Properties predicted by machine learning

Calculations on Sc solute in Cu at 850 K with ML-r²SCAN yield a grain-boundary segregation free energy ΔG_seg of -0.78 eV.
Calculations on PbCu₂(SeO₃)₂F₂(100) surface (P2₁, no. 4) (from the bulk band edges) with ML-r²SCAN yield a valence band maximum below the vacuum level of 6.48 eV.
With ML-r2SCAN+rVV10 with HSE06 band edges, we obtain for monolayer GaSe on a MoSi₂(110) electrode (remark: this method failed a lab check) a barrier height ΦBn of 0.62 eV.
Calculations on the interface between crystalline RuTa and SiO₂ with ML-r²SCAN (remark: a learned potential made the glass) yield a rigid work of separation of 2.23 J/m^2.
Calculations on antisite Ag on the Sr sublattice (Ag_Sr) in SrAgAs (P6₃/mmc, no. 194) (under the most favorable growth conditions for the defect) with ML-r2SCAN with HSE06 band edges (remark: further charges may be stable) yield a midgap formation energy of 0.56 eV.
With ML-r²SCAN, we obtain for Ti₄Ga₂C₃(11-20) surface (P-6m2, no. 187) a γ_surf of 2.11 J/m^2.
Calculations on BeCdSnGeAs4 (Pc) (temperature: 300) with ML-r²SCAN yield a lattice contribution to the thermal conductivity at 300 K (directional average, single isotope per element, r2SCAN + BTE) of 11.4 W/(m K).
Calculations on AlₓGa₁₋ₓN (x = 0.0625)/ZnO, strained to GaN (10−10) with ML-HSE06 + SOC (remark: this method failed a lab check) yield a valence band offset ΔEv (positive if lower in ZnO) of -0.11 eV.
Calculations on TaAlZrBON glass (22.4 at.% Ta, 7.2 at.% Al, 3.6 at.% Zr, 2.9 at.% B, 35.2 at.% O and 28.8 at.% N) with ML-r2SCAN+rVV10 (remark: a learned potential made the glass) yield a modulus of elasticity of 142 GPa.
Calculations on an Al₃Sc(111) coating on rock salt-type MgO(001) with ML-r2SCAN+rVV10 with HSE06 band edges yield a barrier height ΦBn of 3.05 eV.
With ML-HSE, we obtain for Zr-site Nb (Nb_Zr) in La₄Zr₃O₁₂ (P1, no. 1) (remark: further charges may be stable) an ε(-1/0) − Ev of 4.58 eV.
With ML-GGA-PBEsol, we obtain for the (301) surface of Pt2AuBe2 (P4/mbm) an electron work function of 5.13 eV.